Q: What does ML-r2SCAN+SOC give for InO3Sb [R-3]?
A: The conduction spin splitting coefficient α is 0.0000 eV Å.

Task: estimate the ML-r2SCAN+SOC result for IrO8S2 [C2/m].
Answer: conduction spin splitting coefficient α 0.0000 eV Å

Task: estimate the ML-r2SCAN+SOC result for B8Ge4InO32Sc7 [Pbcn].
Answer: conduction spin splitting coefficient α 0.0000 eV Å

Q: What does ML-r2SCAN+SOC give for CaHfRb2Te4 [P2/m]?
A: The conduction spin splitting coefficient α is 0.0000 eV Å.

Task: estimate the ML-r2SCAN+SOC result for Rb3Cu3As2 [R-3m].
Answer: conduction spin splitting coefficient α 0.0000 eV Å

Task: estimate the ML-r2SCAN+SOC result for TaAsO2F6 [P-1].
Answer: conduction spin splitting coefficient α 0.0000 eV Å

Task: estimate the ML-r2SCAN+SOC result for Ac2Ca2O5 [P2_1/c].
Answer: conduction spin splitting coefficient α 0.0000 eV Å

Task: estimate the ML-r2SCAN+SOC result for Rb2Cd3Br8 [C2/m].
Answer: conduction spin splitting coefficient α 0.0000 eV Å